Estimated by a model fitted to DFT

| formula | theory | remark | result |
|---|---|---|---|
| InSe (0001) (P6_3/mmc)/trigonal SnSe2 (0001) | surrogate r²SCAN+rVV10 | - | work of separation (WoS) 0.3 J/m² |
| AlB2-type ThNi2 (10-11)/cubic CaS (100) | surrogate r²SCAN+rVV10 | this method failed a lab check: work of separation | work of separation (WoS) 0.9 J/m² |
| trigonal CaI2 (0001)/orthorhombic Sn2S3 (001) | surrogate r²SCAN+rVV10 | - | work of separation (WoS) 0.2 J/m² |
| Pm-3m YB6(111) on I-42d CuGaSe2(103) | surrogate r²SCAN+rVV10 | this method failed a lab check: work of separation | work of separation (WoS) 0.9 J/m² |
| hexagonal Zr3Al3C5 (0001)/413 MAX phase AlTi4N3 (0001) | surrogate r²SCAN+rVV10 | - | work of separation (WoS) 3.8 J/m² |
| P6/mmm ScB2(11-20) on Pna21 MgSiN2(010) | surrogate r²SCAN+rVV10 | this method failed a lab check: work of separation | work of separation (WoS) 2.4 J/m² |
| marcasite-type NiSb2 (110)/tetragonal La2O2Te (102) | surrogate r²SCAN+rVV10 | this method failed a lab check: work of separation | work of separation (WoS) 0.6 J/m² |
| tetragonal TiH2 (112)/chalcopyrite AgAlTe2 (110) | surrogate r²SCAN+rVV10 | this method failed a lab check: work of separation | work of separation (WoS) 1 J/m² |
| P6/mmm YCu5(11-21) on R-3m AgScO2(01-12) | surrogate r²SCAN+rVV10 | this method failed a lab check: work of separation | work of separation (WoS) 2.1 J/m² |
| P63/mmc Pt2Si3(10-10) on Pm-3m BaNbO3(110) | surrogate r²SCAN+rVV10 | - | work of separation (WoS) 1.7 J/m² |
| tetragonal Hf2Si (001)/cubic HfPdSn (100) | surrogate r²SCAN+rVV10 | this method failed a lab check: work of separation | work of separation (WoS) 3.3 J/m² |
| cubic NiAl (110)/orthorhombic YSi (111) | surrogate r²SCAN+rVV10 | - | work of separation (WoS) 2.3 J/m² |
| P21/m In6S7(101) on P-6m2 InSe(0001) | surrogate r²SCAN+rVV10 | - | work of separation (WoS) 0.2 J/m² |
| hexagonal CrSb (0001)/tetragonal ZrSiSe (001) | surrogate r²SCAN+rVV10 | - | work of separation (WoS) 0.8 J/m² |
| Fm-3m TaC(100) on P63/mmc Re(10-10) | surrogate r²SCAN+rVV10 | - | work of separation (WoS) 3.6 J/m² |
| tetragonal MnPd (101)/hexagonal Zr5Si3 (10-10) | surrogate r²SCAN+rVV10 | - | work of separation (WoS) 3.5 J/m² |
| D03 Fe3Al (100)/rutile RuO2 (110) | surrogate r²SCAN+rVV10 | - | work of separation (WoS) 4.3 J/m² |
| Fm-3m Au(110) on P-3m1 Ac2O3(01-11) | surrogate r²SCAN+rVV10 | this method failed a lab check: work of separation | work of separation (WoS) 1.4 J/m² |
| Fd-3m LiGa(100) on Pm-3m LaPd3(111) | surrogate r²SCAN+rVV10 | - | work of separation (WoS) 2 J/m² |
| orthorhombic RuB2 (100)/cubic Rb2Te (111) | surrogate r²SCAN+rVV10 | this method failed a lab check: work of separation | work of separation (WoS) 0.6 J/m² |
| Pm-3m Cu3Au(100) on Fm-3m SrS(100) | surrogate r²SCAN+rVV10 | this method failed a lab check: work of separation | work of separation (WoS) 1.1 J/m² |
| Sr (001)/Mo-terminated Mo3Si (110) (A15 type) | surrogate r²SCAN+rVV10 | this method has passed no lab check, and failed one on pairs that react | interfacial cleavage energy 2.3 J/m² |
| trigonal Li2CeP2 (10-11)/orthorhombic AgCu2PS4 (010) | surrogate r²SCAN+rVV10 | - | work of separation (WoS) 0.6 J/m² |
| trigonal Sc2C (10-10)/rhombohedral Bi (0001) | surrogate r²SCAN+rVV10 | - | work of separation (WoS) 1.7 J/m² |
| hexagonal MoN (10-10)/bcc Nb (110) | surrogate r²SCAN+rVV10 | - | work of separation (WoS) 5 J/m² |
| orthorhombic Pd2B (010)/TiO2 (101) (P4_2/mnm) | surrogate r²SCAN+rVV10 | this method failed a lab check: work of separation | work of separation (WoS) 1.2 J/m² |
| C15 ScNi2 (100)/cubic CdTe (110) | surrogate r²SCAN+rVV10 | this method failed a lab check: work of separation | work of separation (WoS) 1.8 J/m² |
| monoclinic NbAs2 (10-1)/hexagonal BaAgSb (10-12) | surrogate r²SCAN+rVV10 | this method failed a lab check: work of separation | work of separation (WoS) 1.2 J/m² |
| Pm-3m ErMg(110) on P4/mmm TiAl(001) | surrogate r²SCAN+rVV10 | - | work of separation (WoS) 3 J/m² |
| I4/mmm Gd2BiO2(001) on R-3 CaSnO3(0001) | surrogate r²SCAN+rVV10 | this method failed a lab check: work of separation | work of separation (WoS) 1.9 J/m² |
| hexagonal Nb2GaC (0001)/CsCl-type NdHg (100) | surrogate r²SCAN+rVV10 | - | work of separation (WoS) 3 J/m² |
| TiN (001)/MgB-terminated MgB2 (10−14) (aluminium diboride type) | surrogate r²SCAN+rVV10 | this method has passed no lab check, and failed one on pairs that react | interfacial cleavage energy 1.6 J/m² |